Within ML-DFT (r2SCAN), MgAl15HgSeO19 (space group R3m) is found to have a bulk modulus B0 of 98 GPa.
Zr2ZnGa9 (space group P4/mmm, #123) was studied in ML-DFT (r2SCAN), where its bulk modulus B0 equals 91 GPa.
BaLa9Ge2Se8 (space group R-3m, #166) was studied in ML-DFT (r2SCAN), where its bulk modulus B0 equals 63 GPa.
BaRa2Mg4Cd2Si6O21 (space group Pmn2_1, #31) was studied in ML-r²SCAN+rVV10, where its bulk modulus B0 equals 94 GPa.
Within ML-r²SCAN+rVV10, PaBa3 (space group Pm-3m, #221) is found to have a bulk modulus B0 of 14.7 GPa.
Ti8NiRh3 (space group R3m) was studied in ML-DFT (r2SCAN), where its bulk modulus B0 equals 163 GPa.
Within ML-r²SCAN+rVV10, LiAl5Te8 (space group C2) is found to have a bulk modulus B0 of 30.8 GPa.
ErSi6Ru3Rh (space group Cmmm, #65) was studied in ML-DFT (r2SCAN), where its bulk modulus B0 equals 192 GPa.